Machine-learning estimates, not calculations

estimated r2SCAN+rVV10 gives rubidium tetrafluoroaluminate (001) [P4/mbm] with a lanthanum borate (101) [Pnma] overlayer a work of separation of 0.4 J/m².
estimated r2SCAN+rVV10 gives Pa-3 PtAs2(110) on I-42d CuInS2(101) a work of separation of 1 J/m².
estimated r2SCAN+rVV10 gives P6/mmm LaGa2(0001) on I4/mmm Bi2O2Se(103) (remark: this method failed a lab check: work of separation) a work of separation of 2.71 J/m².
estimated r2SCAN+rVV10 gives R-3c LaCuO3(11-20) on Pm-3m RbCaF3(110) (remark: this method failed a lab check: work of separation) a work of separation of 0.91 J/m².
estimated r2SCAN+rVV10 gives Pmn21 Cu2ZnSiS4(010) on P63/mmc Zr2N2S(0001) a work of separation of 1.09 J/m².
estimated r2SCAN+rVV10 gives I4/m Nb5Se4(110) on Pm-3m ZrIr3(100) a work of separation of 2.77 J/m².
estimated r2SCAN+rVV10 gives iridium (110) [Fm-3m] with a V3Sb (110) [Pm-3n] overlayer a work of separation of 7.52 J/m².
estimated r2SCAN+rVV10 predicts that ruthenium (0001)/Al-terminated Ti2AlC (0001) (remark: this method has passed no lab check, and failed one on pairs that react) has a work of separation of 4.56 J/m².
estimated r2SCAN+rVV10 gives zirconium disilicide (021) [Cmcm] with a Ni3Sn4 (001) [C2/m] overlayer a work of separation of 1.99 J/m².
estimated r2SCAN+rVV10 predicts that Pm-3m Fe4N(111) on Pm-3m ZrRh3(100) has a work of separation of 4.78 J/m².
estimated r2SCAN+rVV10 gives aluminum (111)/strontium fluoride (111) (remark: this method failed a lab check: a work of adhesion's change between two substrates) a work of separation of 0.43 J/m².
estimated r2SCAN+rVV10 gives sodium (110)/quartz-type silica (0001) (remark: this method failed a lab check: a work of adhesion's change between two substrates) a work of separation of 0.36 J/m².
estimated r2SCAN+rVV10 predicts that Ni3Sn4 (100) [C2/m] with a lead (110) [Fm-3m] overlayer has a work of separation of 2 J/m².
estimated r2SCAN+rVV10 predicts that Pm-3m TbMg(100) on P4/nmm HfSiS(001) has a work of separation of 1.89 J/m².
estimated r2SCAN+rVV10 predicts that P63/m Nb3Se4(11-20) on C2/m Nb2Se(001) has a work of separation of 0.61 J/m².
estimated r2SCAN+rVV10 predicts that I4/mmm NbPd3(001) on Pnma Ni2Ge(001) has a work of separation of 4.24 J/m².